Crystal	Space group	System	Method	Remark	Result
InₓGa₁₋ₓAs (x = 0.75)/In₀.₁₂₅Ga₀.₈₇₅As₀.₁₈₇₅Sb₀.₈₁₂₅ grown on AlSb(001)	-	-	ML-HSE06 + spin-orbit coupling	this method failed a lab check	electron barrier from the first layer into the second 0.56 eV
Bi₂GeS₄	R3̄m, no. 166	(0001) surface, from the bulk band edges	ML-r²SCAN+rVV10	-	ionization energy 6.09 eV
glassy Ge₀.₅₈S₀.₂₅Te₀.₁₇	-	-	ML-r²SCAN+D3	a learned potential made the glass	estimated gap without tail states 1.20 eV
YGaO₃ (yttrium gallium oxide)	Pnma, no. 62	O vacancy (V_O), defect formation energy minimized over growth conditions	ML-r²SCAN with HSE06 band edges	further charges may be stable	formation energy with Fermi level in mid gap 1.08 eV
indium monotelluride	R3̄m, no. 166	Cr on the Te site (Cr_Te)	ML-HSE06	further charges may be stable	transition level above valence band (0/-1) 0.26 eV
Au₄GaGe (gold gallium germanide)	P4/mmm, no. 123	-	ML-r2SCAN	-	plasma frequency 7.26 eV
glassy silicon calcium yttrium boron oxynitride (Si₀.₅₆Ca₀.₁₅Y₀.₁₅B₀.₁₄O₀.₇₈₃N₀.₆₁₅)	-	-	ML-r²SCAN+rVV10	a learned potential made the glass	density 3.13 g/cm³
SiO₂/HfO₂ (amorphous, oxide dipole layer with Gd/Nd = 75/25)	-	-	ML-r2SCAN	a learned potential made the glass; this method failed a lab check; the HfO2 is largely crystalline	threshold shift -0.485 V
InₓGa₁₋ₓN (x = 0.375)/MgₓZn₁₋ₓO (x = 0.375) grown on Cd₀.₂₅Zn₀.₇₅O(0001)	-	-	ML-HSE06 + spin-orbit coupling	this method failed a lab check	electron barrier from the first layer into the second 1.03 eV
Co2Zn2AlGe6	R3m	(0001) surface	ML-RPBE	-	adsorption energy of H by RPBE 0.05 eV
RuOsSi2	Fm-3m	-	ML-r2SCAN	-	shear modulus 118 GPa
Ba4Ti3O10	C2/c	(310) surface	ML-r2SCAN	-	surface energy 0.85 J/m2
Hf₂TiC₂ (hafnium titanium carbide)	P3̄c1, no. 165	-	ML-r2SCAN	-	bulk modulus 170 GPa
Pt(110) (Fm3̄m)/Li₃Sb(111) (Fm3̄m) contact, coincidence cell 2	-	-	ML-r²SCAN+rVV10 with HSE06 band edges	this method failed a lab check	electron barrier 0.73 eV
LiMg₂Sr₂Ca₂H₅S₄	I4/mmm, no. 139	(001) surface	ML-r2SCAN	-	surface energy 0.41 J/m2
BeP₂(111̄) (C2/c)/ZnAs₂(100) (P2₁/c) heterostructure	-	-	ML-r²SCAN+rVV10 with HSE06 band edges	-	valence offset (film less substrate) -0.43 eV
TlMn2O5	Pbam	-	ML-r²SCAN+U	-	formation energy -1.63 eV/atom
Fr2CsCrF6	P-1	-	ML-HSE06	-	estimated band gap 5.59 eV
Fe₃Ga₃Si₂ (iron gallium silicide)	P1̄, no. 2	-	ML-r2SCAN	-	shear modulus 71 GPa
yttrium scandate	Cmc2₁, no. 36	(001) surface, from the bulk band edges	ML-r2SCAN	-	ionization energy 5.39 eV
P2/c NiWO4(120) on P63mc GaN(11-20), fit 2	-	-	ML-r²SCAN+rVV10 with HSE06 band edges	-	valence offset (film less substrate) -0.99 eV
amorphous W76Zr24 oxide	-	-	ML-r2SCAN	a learned potential made the glass	static dielectric constant 11.8
KAlPO4F	Cc	-	ML-r2SCAN	without LO-TO splitting	highest zone-center phonon frequency 1149 cm-1
CuHgZr₄S₈ (copper mercury zirconium sulfide)	F4̄3m, no. 216	-	ML-r2SCAN	-	bulk modulus 82 GPa
ErH₂/AlGaSb₂(001)	-	-	ML-r2SCAN	-	interface energy 0.25 J/m²
Nb₄Fe₃Si₂O₂₀	P1, no. 1	Cl on the O site (Cl_O)	ML-r²SCAN+rVV10 with HSE06 band edges	further charges may be stable	transition level above valence band (0/-1) 1.96 eV
Pt(001)/CaF₂(110) stack	-	-	ML-r²SCAN+rVV10 with HSE06 band edges	-	electron barrier 5.38 eV
HfCrC₂ (hafnium chromium carbide)	R3̄m, no. 166	neutral C vacancy (V_C), at the C-rich extreme	ML-r2SCAN	-	formation energy 0.13 eV
Zn-Mg-Ni-Pd compound Zn₂Mg₄NiPd	Amm2, no. 38	-	ML-r2SCAN	-	bulk modulus 74 GPa
NaLiMg₃O₄ (sodium lithium magnesium oxide)	Cm, no. 8	-	ML-r2SCAN	-	formation energy -2.48 eV/atom
Pm-3n V3Ge(111) on Fd-3m ZnGa2O4(110)	-	-	ML-r²SCAN+rVV10 with HSE06 band edges	this method failed a lab check	electron barrier 0.63 eV
KSr₁₃Sb₇ (potassium strontium antimonide)	P4/nmm, no. 129	-	ML-HSE06	-	estimated band gap 0.00 eV